Approximate values: calculated results with some random noise added.

The entry for the Sr-Mg pair (SrHf–MgHf) in ferroelectric orthorhombic hafnia (remark: the host may rearrange around Mg_Hf–Sr_Hf(0); the host may rearrange around Mg_Hf(0)) records the approximate PBE0 pairing energy (isolated defects minus complex) for Mg_Hf^0 + Sr_Hf^0 ⇌ (Mg_Hf-Sr_Hf)^0 as about 1.8 eV.
If approximate HSE06 hybrid DFT is used for P on Ge's site next to a vacancy of Ge in diamond-cubic Ge (Fd-3m), the resulting (−3/−2) charge transition level above the VBM is 0.92 eV.
Our approximate HSE06 + SOC estimate of the conduction band offset Ec(GaAs) − Ec(In0.125Al0.5Ga0.375As0.9375P0.0625) for an In0.125Al0.5Ga0.375As0.9375P0.0625/GaAs heterostructure on a (001) GaAs substrate is about -0.26 eV.
Property: pairing energy (isolated defects minus complex) for Ge_Si^-2 + Ge_Si^-2 ⇌ (Ge_Si-Ge_Si)^-4; system: the Ge-Ge pair (GeSi–GeSi) in β-silicon nitride (remark: Ge_Si–Ge_Si(-4) has rearranged away from the named sites; Ge_Si–Ge_Si(-4) may not be converged; some electrons of Ge_Si–Ge_Si(-4) may be the host's own); approximate r2SCAN meta-GGA value: about -1.3 eV.
Note that the approximate HSE06 hybrid DFT segregation energy from bulk Si for Br as an interstitial at the interface of Ge on Si(110) (1.59×10¹⁴ per cm²) (remark: another sort of site lies lower) is about -0.3 eV.
For interstitial H in alpha-Al2O3 (R-3c), approximate PBE0 gives the (−1/+1) charge transition level above the VBM as 5.63 eV.
Within the approximate r2SCAN meta-GGA approximation, the interfacial segregation energy relative to bulk In0.25Ga0.75N for Al replacing Ga or In at the interface of In0.25Ga0.75N grown on GaN(0001) (2D concentration of 2.85×10¹⁴ atoms per cm²) takes the value 0.0 eV.
The approximate HSE06 + SOC valence band offset Ev(Al0.375Ga0.625N) − Ev(Al0.5Ga0.5N) for an AlxGa1−xN (x = 0.375)/AlxGa1−xN (x = 0.5) heterostructure on a (0001) GaN substrate (remark: this method failed a lab check: barrier for holes) is about 0.02 eV.
Approximate HSE06 hybrid DFT predicts the (−1/0) charge transition level below the CBM for the Sb-Pt pair (SbSi–PtSi) in c-silicon to be about -0.20 eV.
